Estimates for ideal, clean interfaces

At the ML-r2SCAN+rVV10 level, L21 Co2FeGa(100)/PbFCl-type BaHBr(001) (remark: this method failed a lab check: work of separation) shows an interfacial work of separation of 0.57 J/m².
According to ML-r2SCAN+rVV10, delafossite PtCoO2(0001)/tetragonal Ta2B(211) has an interfacial work of separation of 6.84 J/m².
According to ML-r2SCAN+rVV10, cubic LuRh2(111)/rock-salt PaN(111) has an interfacial work of separation of 5.19 J/m².
According to ML-r2SCAN+rVV10, cubic SnF3(110)/monoclinic BaBiO3(10-1) has an interfacial work of separation of 1.61 J/m².